According to ML-r²SCAN+rVV10, a-Hf0.69Si0.19Al0.12O1.94 (remark: a learned potential made the glass) has a formation energy per atom (E_form) of -3.51 eV per atom.
According to ML-r²SCAN+rVV10, a-Te0.85Ga0.15 (remark: a learned potential made the glass) has a formation energy per atom (E_form) of -0.03 eV per atom.